Machine-learning estimates, not calculations

* monoclinic HfO2, boron–barium defect pair (B_Hf–Ba_Hf): ML-estimated HSE06 E_b (Fermi energy at the conduction band edge, isolated defects minus complex) 0.3 eV
* bixbyite In2O3 [Ia-3], Al on In's site next to Sc on In's site: ML-predicted HSE06 E_b ((Al_In–Sc_In)⁰ formed from Al_In⁰ + Sc_In⁰, isolated defects minus complex) -0.02 eV
* zinc blende ZnTe, gold diffusing interstitially, q=+1: ML-r²SCAN migration barrier 0.38 eV
* beta-Ga2O3, calcium–copper defect pair (Ca_Ga–Cu_i): ML-estimated HSE06 (remark: shallow levels aren't counted) ε(0/+) − E_v 2.28 eV
* ZrHfO4 [Pc, #7], potassium–lithium defect pair (K_i–Li_i), ordered alloy structure: estimated HSE06 E_b ((K_i–Li_i)²⁺ formed from K_i⁺ + Li_i⁺, isolated defects minus complex) -0.05 eV
* zincite (ZnO), carbon–indium defect pair (C_O–In_Zn): ML-HSE06 E_b (Fermi energy at mid-gap, isolated defects minus complex) 0.23 eV
* hexagonal La2O3, fluorine–zinc defect pair (F_O–Zn_La): estimated HSE06 E_b (Fermi energy at the conduction band edge, isolated defects minus complex) 0.25 eV
* wurtzite AlN [P63mc], As on N's site next to Sn on Al's site: ML-estimated HSE06 E_b (neutral defects, isolated defects minus complex) 0.58 eV
* 2H-WS2 [P63/mmc, #194], indium–rhenium defect pair (In_W–Re_W): surrogate HSE06 E_b ((In_W–Re_W)⁻ formed from In_W²⁻ + Re_W⁺, isolated defects minus complex) 0.96 eV
* diamond cubic Si [Fd-3m, #227], palladium–sodium defect pair (Pd_Si–Na_i): ML-HSE06 (remark: shallow levels aren't counted) E_c − ε(0/+) 0.62 eV
* zinc blende GaAs [F-43m, #216], sodium–sulfur defect pair (Na_Ga–S_As): estimated HSE06 (remark: shallow levels aren't counted) ε(-/0) − E_v 0.07 eV
* 2H-WSe2 [P63/mmc], Na on W's site next to interstitial Se: ML-predicted HSE06 (remark: shallow levels aren't counted) ε(2-/-) − E_v 0.91 eV
* hexagonal GaN, zirconium–potassium defect pair (Zr_Ga–K_i): estimated HSE06 E_b (neutral defects, isolated defects minus complex) -0.34 eV
* α-Al2O3 [R-3c], Na on Al's site next to a vacancy of O: estimated HSE06 (remark: shallow levels aren't counted) ε(+/2+) − E_v 0.37 eV
* 3C-SiC [F-43m, #216], arsenic–germanium defect pair (As_Si–Ge_Si): ML-predicted HSE06 E_b (neutral defects, isolated defects minus complex) -0.05 eV
* cubic BAs [F-43m], Sr on B's site next to interstitial Cu: estimated HSE06 E_b ((Sr_B–Cu_i)²⁺ formed from Sr_B⁺ + Cu_i⁺, isolated defects minus complex) 0.3 eV
* rutile SnO2 [P42/mnm], As on Sn's site next to Zn on Sn's site: estimated HSE06 E_b (Fermi energy at mid-gap, isolated defects minus complex) 1.16 eV
* alpha-SnO [P4/nmm, #129], gallium–niobium defect pair (Ga_Sn–Nb_Sn): surrogate HSE06 E_b (neutral defects, isolated defects minus complex) 0.68 eV
* baddeleyite (ZrO2), copper–nitrogen defect pair (Cu_Zr–N_O): ML-HSE06 E_b (neutral defects, isolated defects minus complex) 3.54 eV
* β-Si3N4, silver–oxygen defect pair (Ag_Si–O_i): ML-HSE06 (remark: shallow levels aren't counted) ε(5-/4-) − E_v 3.71 eV
* quartz (SiO2) [P3221, #154], carbon–silicon defect pair (C_Si–Si_O): estimated HSE06 E_b (Fermi energy at mid-gap, isolated defects minus complex) 3.23 eV
* h-BN [P63/mmc, #194], carbon–phosphorus defect pair (C_B–P_N): surrogate HSE06 E_b ((C_B–P_N)⁰ formed from C_B⁰ + P_N⁰, isolated defects minus complex) 1.23 eV
* cubic Sc2O3 [Ia-3], Mo on Sc's site next to Zr on Sc's site: surrogate HSE06 (remark: shallow levels aren't counted) ε(2-/-) − E_v 5.36 eV
* cubic GaP, boron–tantalum defect pair (B_Ga–Ta_Ga): ML-estimated HSE06 E_b ((B_Ga–Ta_Ga)⁰ formed from B_Ga⁰ + Ta_Ga⁰, isolated defects minus complex) 0.14 eV
* Si2N2O [Cmc21], Cl on O's site next to a vacancy of Si: estimated HSE06 E_b ((Cl_O–V_Si)⁺ formed from Cl_O⁺ + V_Si⁰, isolated defects minus complex) 3.59 eV
* diamond-cubic C, iron diffusing interstitially, q=+3: estimated r²SCAN migration barrier 2.03 eV
* rhombohedral AlLaO3 [R-3c, #167], titanium–vacancy defect pair (Ti_La–V_Al): ML-estimated HSE06 (remark: shallow levels aren't counted) ε(+/2+) − E_v 0.51 eV
* alpha-Ge, vacancy–beryllium defect pair (V_Ge–Be_i): ML-estimated HSE06 E_b (neutral defects, isolated defects minus complex) 2.59 eV
* CaF2 [Fm-3m, #225], silicon–cobalt defect pair (Si_Ca–Co_i): ML-HSE06 E_b ((Si_Ca–Co_i)⁵⁺ formed from Si_Ca²⁺ + Co_i³⁺, isolated defects minus complex) -0.76 eV
* alpha-quartz GeO2 [P3121, #152], yttrium–cobalt defect pair (Y_Ge–Co_i): ML-predicted HSE06 (remark: shallow levels aren't counted) ε(+/2+) − E_v 0.66 eV